Machine-learned estimates follow: all values approximate what the named method would give, and none is a calculation or measurement. Some random noise has been added.

The ML-r2SCAN+rVV10 value of the relaxed work of separation (impurity left on the energetically preferred surface) for the CuAu(101)/TaN(110) (rock salt structure) stack with 6.1 O atoms per square nanometre between the layers (remark: this method has passed no lab check, and failed one on pairs that react) is 0.5 J/m2.
For Sn(100)/MoB(110) (α-MoB structure) with a sheet density of 1.3e15 S atoms per cm² between film and substrate (remark: not checked against measurements), the work of adhesion (energy per area to part the interface into relaxed surfaces, leaving the impurity where the energy is lower) at the ML-r2SCAN level of theory is 0.8 J/m².
For Ir(001)/zircon-type ZrSiO4(100) with C at 4.2 atoms per nm² between film and substrate (remark: not checked against measurements), the relaxed separation energy per unit area expected from ML-r2SCAN is about 0.3 J/m².
ML-r2SCAN+rVV10 predicts the relaxed separation work for the Ba(110)/B-ended aluminium diboride-type VB2(0001) interface with 4.0 S atoms per square nanometre (remark: this method has passed no lab check, and failed one on pairs that react) to be about 2.8 J/m2.
In this work, the minimum segregation energy (interface minus semiconductor interior, at the most favourable site) for the ZrSi2/Ge(111) interface with one Ni atom in an interstitial position (remark: an idealized interface) at the ML-r2SCAN level is -1.73 eV.
Result for a complex of one vacancy and three In and one B on adjoining lattice sites in Si (Fd-3m), ML-HSE06 level, total complex binding energy (summed formation energies of the neutral constituents minus that of the neutral cluster): 5.4 eV.
Evaluating the relaxed work of separation (cost per unit area of detaching the film, with the impurity on the more favourable face) for Ru(0001) bonded to C54-type TiSi2(010) with an amount of C equivalent to 0.85 ML in between (remark: this method has passed no lab check, and failed one on pairs that react) with ML-r2SCAN+rVV10 gives 3.6 J/m².
